Formula; Symmetry; Functional; Effective mass of a hole (m*_h) [m0]
Na2B5O9Cl·Bi2O; Cc; ML-DFT (r2SCAN); 4.4
Mg5Si6Se4S11; P-1; ML-r²SCAN+rVV10; 2.74
Ba3NCl3; C2/m; ML-r²SCAN+rVV10; 7.4
RbK(OH)Br; P21/m; ML-r²SCAN+rVV10; 11.1
B18H20O8As2Pb; C2; ML-r²SCAN+rVV10; 4.6
Tl2CdCoF6; R-3m; ML-r²SCAN+U; 17.6
MgS2O6F2; P-3; ML-r²SCAN+rVV10; 7.5
Li2ZrO3; C2/c; ML-DFT (r2SCAN); 2.14
Tl2Sn2IClF4; P-1; ML-r²SCAN+rVV10; 1.17
TlInPtCl6; P1; ML-r²SCAN+rVV10; 4.1
NaSbTe4N4; C2; ML-r²SCAN+rVV10; 0.59
C12H15ClO3; P21; ML-r²SCAN+rVV10; 10.9